Task: estimate the ML-r²SCAN with HSE06 band edges result for an interstitial hydrogen atom in hexagonal SrAgP [P6<sub>3</sub>/mmc, #194] (in the growth that favours it most) (remark: further charges may be stable).
Answer: formation energy (E<sub>F</sub> = E<sub>g</sub>/2) 0.86 eV

Q: What does ML-r²SCAN with HSE06 band edges give for a missing rubidium atom in orthorhombic SbW<sub>2</sub>O<sub>5</sub>(RbO<sub>4</sub>) [P2<sub>1</sub>2<sub>1</sub>2<sub>1</sub>, #19] (in the growth that favours it most) (remark: further charges may be stable)?
A: The formation energy (E<sub>F</sub> = E<sub>g</sub>/2) is 1.37 eV.